To the reader: each result here is what a machine-learned model estimates the named functional would give, not a calculation or measurement. Some random noise has been added.

At the surrogate HSE06 level, the complex binding energy (sum of the two neutral formation energies minus that of the neutral pair) for the Bi-on-Se substitution and an extra Ru atom on the monolayer on neighbouring sites in 1L MoSe₂ is 1.08 eV.
Checked the surrogate HSE06 pairing energy for neutral pair from neutral constituents (energy released on pairing) for a vacancy–manganese defect pair (Va_Ga–Mn_i) in CuAu-type GaInAs2 (chemically ordered alloy) and got 4.0 eV.
The value we adopt for the surrogate HSE06 binding energy (drop in energy from two distant neutral defects to one neutral pair) of an added Zr atom on top of the layer directly beside an added Nb atom on top of the layer in 1L MoTe₂ is about 0.3 eV.
What does surrogate HSE06 give for the binding energy E_b (neutral pair from neutral constituents, positive if bound) of a substitutional O impurity at the As site paired with a Pt interstitial in zinc blende BAs? 3.63 eV.
Note that the surrogate HSE06 binding energy (positive if they attract) (between neutral defects) for substitutional Si on the Sn site complexed with a B interstitial defect (Si(Sn)–B(i)) in α-tin monoxide (P4/nmm) is 0.7 eV.
Density functional theory with surrogate HSE06 puts the binding energy (isolated defects minus complex) for neutral pair from neutral constituents for B on Sn's site next to Ba on Sn's site in rutile SnO2 (P42/mnm) at 2.5 eV.
With the surrogate HSE06 functional, the complex binding energy (neutral pair from neutral constituents, isolated defects minus complex) for the As_O–Te_O center in tetragonal SrTiO₃ works out to about 1.7 eV.
Q: What is the surrogate HSE06 binding energy of the complex (positive = bound) for neutral pair from neutral constituents for a complex of interstitial Li and H at the Sb position in zinc-blende GaSb? A: 1.06 eV.
Modelling F at the O position paired with Se at the O position in hafnon (hafnium(IV) silicate) with surrogate HSE06, one finds that the binding energy (positive if they attract) (between neutral defects) is 0.2 eV.
Note that the surrogate HSE06 binding energy of the complex (neutral pair from neutral constituents, energy cost of separating the pair) for a nearest-neighbor Fe_Hf–Ti_Hf pair in monoclinic HfO₂ is 0.9 eV.
The surrogate HSE06 prediction for the binding energy (positive if they attract) (between neutral defects) of F on C's site next to Ga on Si's site in 4H-SiC (P63mc) is 3.7 eV.
Q: What is the surrogate HSE06 binding energy (positive if they attract) (between neutral defects) for Ag on W's site next to P on S's site in 2H-WS2 (P63/mmc)? A: 0.4 eV.
Entry for the W_i-Ca_Cd associate in cubic CdTe: surrogate HSE06 binding energy of the complex for neutral pair from neutral constituents (energy cost of separating the pair) = 0.9 eV.
If you need the pairing energy for neutral pair from neutral constituents (positive means attraction) for O on C's site next to interstitial Hf in 4H-SiC (P63mc), surrogate HSE06 gives about 2.0 eV.
We consider the Cu_i-Bi_O associate in monoclinic HfO2, for which the surrogate HSE06 binding energy (positive if they attract) (between neutral defects) is 2.9 eV.
As for a defect pair of C substituting for Zn and a Co interstitial in cubic zinc telluride, the binding energy (positive if bound) for neutral pair from neutral constituents with surrogate HSE06 comes out at about 3.4 eV.
